ZrO2 (110) (polar orthorhombic hafnia structure)–La (111) interface by ML-r²SCAN+rVV10 (remark: this method failed a lab check) → work of separation 1.89 J/m2
Ir(001) on Li2O(110) (antifluorite structure) by ML-r²SCAN+rVV10 (remark: this method failed a lab check) → work of separation 1.73 J/m2
OsO2 (110) (rutile structure)–Sn (100) interface by ML-r²SCAN+rVV10 (remark: this method failed a lab check) → work of separation 1.83 J/m2
TiO2 (001) (anatase structure)–Pt3Sn (111) interface by ML-r²SCAN+rVV10 (remark: this method failed a lab check) → work of separation 0.98 J/m2
Co-terminated CoSi (111) (FeSi structure)–Cr (110) interface by ML-r²SCAN+rVV10 (remark: this method failed a lab check) → work of separation 4.06 J/m2
Y(0001) on MoC(10−11) (tungsten carbide structure) by ML-r²SCAN+rVV10 (remark: this method failed a lab check) → work of separation 3.37 J/m2
Os(0001) on YF3(111) (β-YF3 structure) by ML-r²SCAN+rVV10 (remark: this method failed a lab check) → work of separation 0.71 J/m2
TeO2 (101) (paratellurite structure)–Al (001) interface by ML-r²SCAN+rVV10 (remark: this method failed a lab check) → work of separation 2.93 J/m2